Estimated by a model fitted to DFT

{"compound": "In0.5Ga0.5As, with In and Ga in alternate (001) planes (the real alloy is mostly random)", "system": "Cd substituting for In paired with Li substituting for In", "method": "ML-estimated HSE06", "remark": "shallow levels aren't counted", "0/-1 ionization level above the VBM [eV]": 0.1}
{"compound": "zinc-blende InP", "system": "complex of F on the P site and Sn replacing an In atom", "method": "ML-estimated HSE06", "binding energy of the pair in charge state -1 [eV]": 0.85}
{"compound": "monoclinic HfO2", "space_group": "P21/c", "system": "nearest-neighbour configuration of a single Zr atom replacing Hf and the Nb_Hf substitutional defect", "method": "ML-predicted HSE06", "remark": "shallow levels aren't counted", "position of the +1/0 level above the VBM [eV]": 3.75}
{"compound": "crystalline InGaZnO4, with Ga and Zn ordered in rows", "system": "interstitial chromium paired with a nitrogen interstitial", "method": "ML-HSE06", "remark": "shallow levels aren't counted", "+2/+1 level relative to the VBM [eV]": 1.8}